ML-r²SCAN + spin-orbit coupling predicts that C₄H₃KBr₂O₂S (P2/c) has a valence-band spin-splitting energy of 0.00 meV.

ML-DFT (r2SCAN) predicts that SiSnPF (R3m) has a largest piezoelectric shear constant d of 17.5 pC/N.

ML-DFT (r2SCAN) gives SrSc₂Cr₂ (P4/nmm) a resistivity–mean free path product (ρλ) of 36.4 ×10⁻¹⁶ Ω m².

ML-DFT (r2SCAN) gives Mg₂Rh₃Al₅ (C2/c) a volume-normalized absorption cross section of a small nanosphere in water (400–700 nm) of 17.4 μm²/μm³.

ML-r²SCAN+rVV10 gives Pbam PbZrO3(001) on I4/mmm Ba4Sb2O(001) a dipole potential step across the interface of -0.25 eV.

ML-r²SCAN+rVV10 shifted to the HSE06 gap gives KRbFe₂S₄ (Cm) a direct-transition absorption onset at α = 10 × 10⁴ cm⁻¹ of 2.91 eV.

ML-r²SCAN+U gives BaTiO₅ (C2/c) a F_vib(298 K) of 25 meV/atom.

ML-r²SCAN shifted to the HSE06 gap gives SrBaAg₂P₂ (P-3m1) a long-wavelength refractive index of 3.22.